Estimates for ideal, clean interfaces

## fcc Cu(100) with a tetragonal Ta2Ni(101) overlayer
ML-r²SCAN+rVV10 results
work of separation: 4.2 J/m2

## Pm-3m MgAg(100) on P42/ncm AuBr(001)
ML-r²SCAN+rVV10 results
remark: this method failed a lab check: work of separation
work of separation: 1.2 J/m2

## I4/mcm Zr2Ni(211) on Pm-3m ZrRu(110)
ML-r²SCAN+rVV10 results
work of separation: 4 J/m2

## tetragonal KAlF4(001) with a rhombohedral SrZrN2(10-14) overlayer
ML-r²SCAN+rVV10 results
work of separation: 0.4 J/m2

## cubic VH2(110) with an orthorhombic W2C(010) overlayer
ML-r²SCAN+rVV10 results
work of separation: 4.2 J/m2

## hexagonal Mg(0001) with a monoclinic Nb2Se(001) overlayer
ML-r²SCAN+rVV10 results
work of separation: 1 J/m2

## orthorhombic Bi2TeO5(100) with a monoclinic NbAs2(20-1) overlayer
ML-r²SCAN+rVV10 results
remark: this method failed a lab check: work of separation
work of separation: 0.5 J/m2

## P6/mmm TaB2(10-11) on P63/mmc Os(10-10)
ML-r²SCAN+rVV10 results
work of separation: 4.9 J/m2

## TiN(001) bonded to Si3N4(10−10) (β-silicon nitride structure)
ML-r²SCAN+rVV10 results
remark: this method failed its lab check
work of separation: 1.3 J/m2

## orthorhombic FeP2(101) with a kesterite Cu2ZnSnS4(100) overlayer
ML-r²SCAN+rVV10 results
work of separation: 1.8 J/m2

## cubic RbCl(100) with a TaN(10-11) (P-62m) overlayer
ML-r²SCAN+rVV10 results
remark: this method failed a lab check: work of separation
work of separation: 0.7 J/m2

## tetragonal Ba3SiO5(110) with a monoclinic Pd7Se2(001) overlayer
ML-r²SCAN+rVV10 results
remark: this method failed a lab check: work of separation
work of separation: 1.5 J/m2

## L10 NbIr(110) with a WC-type ZrTe(10-10) overlayer
ML-r²SCAN+rVV10 results
work of separation: 2.2 J/m2

## P-1 HfZrO4(001) [baddeleyite (001)] on Fm-3m Rb2TeCl6(100)
ML-r²SCAN+rVV10 results
work of separation: 0.4 J/m2

## C15 ScNi2(111) with a hexagonal Zr5Al3C(0001) overlayer
ML-r²SCAN+rVV10 results
work of separation: 4 J/m2

## zircon-type HfSiO4(100) with a cubic RhSi(110) overlayer
ML-r²SCAN+rVV10 results
remark: this method failed a lab check: work of separation
work of separation: 0.8 J/m2